| crystal | space group | system | theory | result |
|---|---|---|---|---|
| Y2O | P4/mmm | (001) surface | ML-RPBE | E_ads(N) from RPBE -3.06 eV |
| CsSi8As3 | P21/m | (001) surface | an ML model of the study of adsorption in HSE06 (starting from r2SCAN's structures) | ΔE_ads(OH) at the HSE06 level 0.47 eV |
| Ti4WAl3 | P4/mmm | (201) surface | ML-RPBE | CO adsorption energy (RPBE) -2.34 eV |
| Au7WMo3AgNb4 | P31m, No. 157 | (0001)-oriented surface | an ML model of the study of adsorption in HSE06 (starting from r2SCAN's structures) | energy of nitrogen adsorption with the Heyd–Scuseria–Ernzerhof (HSE06) functional 2.50 eV |